La3Ni on an Al2O3 substrate was studied in ML-r²SCAN (remark: a learned potential made the glass; this method failed a lab check), where its effective gate work function φ_m,eff equals 3.4 eV.
Within ML-r²SCAN, Zr3Mo on a SiO2 substrate (remark: a learned potential made the glass; this method failed a lab check) is found to have an effective gate work function φ_m,eff of 3.6 eV.
La3Pt on a HfO2 substrate, with 4.5 interfacial O atoms per nm² was studied in ML-r²SCAN (remark: a learned potential made the glass; this method failed a lab check), where its effective gate work function φ_m,eff equals 3.3 eV.
crystalline Y on amorphous ZrO2 was studied in ML-r²SCAN (remark: a learned potential made the glass; this method failed a lab check), where its effective gate work function φ_m,eff equals 3.5 eV.
Within ML-r²SCAN, BaMn on amorphous ZrO2 (remark: a learned potential made the glass; this method failed a lab check) is found to have an effective gate work function φ_m,eff of 3.6 eV.
Within ML-r²SCAN, crystalline NbRu on a SiO2 substrate (remark: a learned potential made the glass; this method failed a lab check) is found to have an effective gate work function φ_m,eff of 4.2 eV.
largely disordered PdLa on a HfSiO4 substrate was studied in ML-r²SCAN (remark: a learned potential made the glass; this method failed a lab check), where its effective gate work function φ_m,eff equals 3.7 eV.
Within ML-r²SCAN, BiTa on a SiO2 substrate (remark: a learned potential made the glass; this method failed a lab check) is found to have an effective gate work function φ_m,eff of 4.1 eV.
Within ML-r²SCAN, Al3Ir on an Al2O3 substrate, with 7 interfacial O atoms per nm² (remark: a learned potential made the glass; this method failed a lab check) is found to have an effective gate work function φ_m,eff of 3.6 eV.
Within ML-r²SCAN, largely disordered PbNb on an Al2O3 substrate, with 7 interfacial O atoms per nm² (remark: a learned potential made the glass; this method failed a lab check) is found to have an effective gate work function φ_m,eff of 4.7 eV.
HfTi on a HfSiO4 substrate was studied in ML-r²SCAN (remark: a learned potential made the glass; this method failed a lab check), where its effective gate work function φ_m,eff equals 3.9 eV.
largely disordered Ba3Ta on an Al2O3 substrate, with 4.5 interfacial O atoms per nm² was studied in ML-r²SCAN (remark: a learned potential made the glass; this method failed a lab check), where its effective gate work function φ_m,eff equals 2.9 eV.
MnPt on amorphous Al2O3 with 7 O/nm² between them was studied in ML-r²SCAN (remark: a learned potential made the glass; this method failed a lab check), where its effective gate work function φ_m,eff equals 5.9 eV.
Within ML-r²SCAN, AuV on amorphous Al2O3 (remark: a learned potential made the glass; this method failed a lab check) is found to have an effective gate work function φ_m,eff of 4.4 eV.
Within ML-r²SCAN, Ca3Ag on amorphous Al2O3 (remark: a learned potential made the glass; this method failed a lab check) is found to have an effective gate work function φ_m,eff of 3.3 eV.
Within ML-r²SCAN, ZrBa on a HfO2 substrate (remark: a learned potential made the glass; this method failed a lab check) is found to have an effective gate work function φ_m,eff of 3.3 eV.
VNi on amorphous Al2O3 was studied in ML-r²SCAN (remark: a learned potential made the glass; this method failed a lab check), where its effective gate work function φ_m,eff equals 4.2 eV.
Within ML-r²SCAN, crystalline HfW on a ZrO2 substrate (remark: a learned potential made the glass; this method failed a lab check) is found to have an effective gate work function φ_m,eff of 3.6 eV.
Within ML-r²SCAN, crystalline Ta3Ti on a ZrO2 substrate (remark: a learned potential made the glass; this method failed a lab check) is found to have an effective gate work function φ_m,eff of 3.7 eV.
crystalline Cr3AgN4 on a HfO2 substrate, with 2 interfacial O atoms per nm² was studied in ML-r²SCAN (remark: a learned potential made the glass; this method failed a lab check), where its effective gate work function φ_m,eff equals 4.6 eV.
Within ML-r²SCAN, largely disordered Co3Ca on a HfSiO4 substrate, with 7 interfacial O atoms per nm² (remark: a learned potential made the glass; this method failed a lab check) is found to have an effective gate work function φ_m,eff of 4.0 eV.
Within ML-r²SCAN, crystalline W3ZrN4 on a ZrO2 substrate, with 4.5 interfacial O atoms per nm² (remark: a learned potential made the glass; this method failed a lab check) is found to have an effective gate work function φ_m,eff of 4.4 eV.
Ti3W on a SiO2 substrate was studied in ML-r²SCAN (remark: a learned potential made the glass; this method failed a lab check), where its effective gate work function φ_m,eff equals 3.7 eV.
Within ML-r²SCAN, crystalline Al3W on a ZrO2 substrate, with 7 interfacial O atoms per nm² (remark: a learned potential made the glass; this method failed a lab check) is found to have an effective gate work function φ_m,eff of 3.6 eV.
Within ML-r²SCAN, W3Os on a HfO2 substrate, with 4.5 interfacial O atoms per nm² (remark: a learned potential made the glass; this method failed a lab check) is found to have an effective gate work function φ_m,eff of 4.4 eV.
crystalline Ir3Ga on a HfO2 substrate was studied in ML-r²SCAN (remark: a learned potential made the glass; this method failed a lab check), where its effective gate work function φ_m,eff equals 4.8 eV.
Within ML-r²SCAN, Ru3V on amorphous HfO2 (remark: a learned potential made the glass; this method failed a lab check) is found to have an effective gate work function φ_m,eff of 4.2 eV.
AuCa on a ZrO2 substrate was studied in ML-r²SCAN (remark: a learned potential made the glass; this method failed a lab check), where its effective gate work function φ_m,eff equals 3.6 eV.
Ru3Ca on amorphous SiO2 was studied in ML-r²SCAN (remark: a learned potential made the glass; this method failed a lab check), where its effective gate work function φ_m,eff equals 3.1 eV.
crystalline Os on amorphous ZrO2 was studied in ML-r²SCAN (remark: a learned potential made the glass; this method failed a lab check), where its effective gate work function φ_m,eff equals 4.6 eV.
V3Ti on amorphous ZrO2 was studied in ML-r²SCAN (remark: a learned potential made the glass; this method failed a lab check), where its effective gate work function φ_m,eff equals 3.8 eV.
Within ML-r²SCAN, crystalline GaTaC2 on amorphous ZrO2 (remark: a learned potential made the glass; this method failed a lab check) is found to have an effective gate work function φ_m,eff of 4.4 eV.